Estimates, from a fitted model

Parameter used for CoBr3 — ML-estimated Poisson's ratio: 0.25